# Neural-network predictions

monoclinic Ta$_{8}$Ag$_{7}$OF$_{45}$ (space group C2); ML-HSE06 hybrid DFT; predicted smallest direct gap 4.74 eV
triclinic C$_{14}$H$_{16}$O (space group P-1); ML-r2SCAN+rVV10 shifted to the HSE06 gap; α$_{direct}$ at λ = 589 nm 0.0 per μm